Estimated by a model fitted to DFT

Cmcm YSi(010) on Pm-3m YbHg(110) was studied in ML-predicted r2SCAN+rVV10, where its W_sep equals 1.69 J/m². cubic ZrIr₃ (100) grown on rutile-type iridium oxide (101) was studied in ML-predicted r2SCAN+rVV10, where its W_sep equals 4.31 J/m².